Properties predicted by machine learning for real and hypothetical materials (not first-principles results)

According to ML-r²SCAN with HSE06 band edges, H-terminated diamond(110) covered by Pb (remark: this method failed a lab check) has an electron barrier height of 4.91 eV.

At the ML-DFT (r2SCAN) level, AlBa4Sc3 [Pmm2, No. 25] shows a predicted energy gap of 0.00 eV.

According to ML-DFT (r2SCAN), a-SiO2 with a W3In metal gate (remark: a learned potential made the glass; this method failed a lab check) has a Φ_m,eff of 4.19 eV.

At the ML-r²SCAN+rVV10 with HSE06 band edges level, monolayer ZrSe2 on Os(0001) (remark: this method failed a lab check) shows an electron barrier height of 0.39 eV.

According to ML-DFT (r2SCAN), the (113) surface plane of RuV4W [P4/mmm, No. 123] has an electron work function of 4.07 eV.

According to ML-r²SCAN+U, O8Ti3WZn2 [C2/m, No. 12] has a predicted energy gap of 0.79 eV.

According to ML-DFT (r2SCAN), MgPd2Si [I4/mmm] has a formation energy of -0.56 eV/atom.

According to ML-HSE06 + spin-orbit coupling, the junction between Ga0.25In0.75As and GaSb, strained to InP (001) (remark: this method failed a lab check) has a conduction band offset E_c(GaSb) − E_c(In0.75Ga0.25As) of 0.99 eV.

At the ML-r²SCAN+rVV10 level, As3K3Sn [Cm, No. 8] shows a modulus of elasticity in shear of 12.1 GPa.

At the ML-DFT (r2SCAN) level, the (10-14) surface of Ag2GaAlO4 [R-3m] shows a surface energy per unit area of 1.10 J m⁻².

According to ML-DFT (r2SCAN), arsenic in palladium at 500 K has a ΔG_seg at grain boundaries of -0.68 eV.

According to ML-DFT (r2SCAN), Ga2Mn2NSiTa [Pmmm, No. 47] has a modulus of elasticity in shear of 86 GPa.

According to ML-DFT (r2SCAN), tin in tungsten at 600 K has a ΔG_seg at grain boundaries of -1.55 eV.

According to ML-DFT (r2SCAN), V_Li (q = 0) in KLiPdSe5 [P2_1/m, No. 11] (Li-rich) has a defect formation energy of 2.72 eV.

At the ML-r²SCAN with HSE06 band edges level, c-BN(110) covered by PtGa2 (remark: this method failed a lab check) shows an electron barrier height of 2.45 eV.

At the ML-r²SCAN+rVV10 level, amorphous H50Si24C26 at 2.255 g/cm³ (remark: a learned potential made the glass) shows a formation energy of 0.01 eV/atom.